Output of a DFT surrogate for real and hypothetical materials:

ML-r2SCAN predicts that Tl/AlGaN2(0001) has an interfacial energy σ of 1.60 J/m2.